Values estimated by a neural network for real and hypothetical materials (not calculations):

We ran ML-r²SCAN on Ca5VSb5 (Pbcm) and found that its polaron effective mass m_p* (holes) is 0.8 m_e.
We ran ML-r2SCAN+rVV10 and r2SCAN on CdAg2SnSeS3 (P1) and found that its polaron effective mass m_p* (holes) is 0.7 m_e.
We ran ML-r²SCAN on Na16ZrPt2O14 (sodium zirconium platinum oxide) (R-3) and found that its polaron effective mass m_p* (holes) is 18 m_e.
We ran ML-r2SCAN+rVV10 and r2SCAN on NaDyZnTe3 (sodium dysprosium zinc telluride) (Imm2) and found that its polaron effective mass m_p* (holes) is 0.5 m_e.